Ca4In3Sn (Pmm2) by ML-r2SCAN meta-GGA => L* (CIELAB colour) 78.3
Ag2Mg2Sn2Sr (R-3m) by ML-r2SCAN meta-GGA => L* (CIELAB colour) 75.4